At the ML-r2SCAN meta-GGA level, calcium fluoroberyllate (CaBeF$_4$) (space group I4$_1$/a) shows an average lattice thermal conductivity κ$_L$ at 300 K without isotope scattering (Boltzmann transport equation, r2SCAN) of 5 W/(m K).

At the ML-r2SCAN meta-GGA level, chervetite (lead pyrovanadate) (300 K) shows a lattice thermal conductivity κ$_l$ in the absence of isotopic disorder of 0.9 W/(m K).

At the ML-r2SCAN meta-GGA level, Ca2O3 (space group P21/c) shows an average lattice thermal conductivity κ$_L$ at 300 K without isotope scattering (Boltzmann transport equation, r2SCAN) of 5 W/(m K).

According to ML-r2SCAN meta-GGA, Zn2Sn2As3P (space group Cc) has an average lattice thermal conductivity κ$_L$ at 300 K without isotope scattering (Boltzmann transport equation, r2SCAN) of 18 W/(m K).

According to ML-r2SCAN+D4, SrZrB2S6 (space group R-3) has an average lattice thermal conductivity κ$_L$ at 300 K without isotope scattering (Boltzmann transport equation, r2SCAN) of 2.1 W/(m K).

According to ML-r2SCAN meta-GGA, Tl2PuTa3O12 (space group R-3m) (at 300 K) has a lattice thermal conductivity κ$_l$ in the absence of isotopic disorder of 1.4 W/(m K).

At the ML-r2SCAN meta-GGA level, Sm$_3$FeInS$_7$ (space group P6$_3$) (300 K) shows a lattice thermal conductivity κ$_l$ in the absence of isotopic disorder of 0.8 W/(m K).

At the ML-r2SCAN meta-GGA level, Ca$_3$PF$_3$ (space group Pm-3m) (300 K) shows a lattice thermal conductivity κ$_l$ in the absence of isotopic disorder of 7 W/(m K).

According to ML-r2SCAN meta-GGA, YScGe2O7 (space group Fd-3m) (temperature: 300) has an average lattice thermal conductivity κ$_L$ at 300 K without isotope scattering (Boltzmann transport equation, r2SCAN) of 5 W/(m K).

According to ML-r2SCAN meta-GGA, CuNiO$_2$ (space group I-42d) (temperature: 300) has an average lattice thermal conductivity κ$_L$ at 300 K without isotope scattering (Boltzmann transport equation, r2SCAN) of 12 W/(m K).

At the ML-r2SCAN meta-GGA level, Y$_3$AlSe$_6$ (space group Cmc2$_1$) (300 K) shows a lattice thermal conductivity κ$_l$ in the absence of isotopic disorder of 2.2 W/(m K).

At the ML-r2SCAN+rVV10 level, Ca$_9$Al$_2$Ge$_3$P$_4$ (space group P2$_1$/m) shows an average lattice thermal conductivity κ$_L$ at 300 K without isotope scattering (Boltzmann transport equation, r2SCAN) of 1.8 W/(m K).

At the ML-r2SCAN+rVV10 level, GeTeSe (space group P-1) (300 K) shows a lattice thermal conductivity κ$_l$ in the absence of isotopic disorder of 1.4 W/(m K).

According to ML-r2SCAN meta-GGA, Ca$_3$Co(CN)$_3$ (space group P6$_3$/m) has an average lattice thermal conductivity κ$_L$ at 300 K without isotope scattering (Boltzmann transport equation, r2SCAN) of 2.3 W/(m K).

At the ML-r2SCAN+U level, LiSrCrF$_6$ (space group P-31c) (300 K) shows a lattice thermal conductivity κ$_l$ in the absence of isotopic disorder of 2.5 W/(m K).

According to ML-r2SCAN meta-GGA, AlVO4 (space group I41md) (at 300 K) has a lattice thermal conductivity κ$_l$ in the absence of isotopic disorder of 7 W/(m K).